Surrogate-model predictions for materials that may not exist (not calculations)

Formula & Space group & Functional & Remark & Result \\
\hline
FeSrTeO$_{5}$ & C2 & ML-r2SCAN+U & without LO-TO splitting & ω$_{max}$(Γ) 719 1/cm \\
P-6m2 WC(10-10) on P42/mnm ZnF2(100) & - & ML-r2SCAN+rVV10 & this method failed a lab check & work of separation (WoS) 0.6 J m-2 \\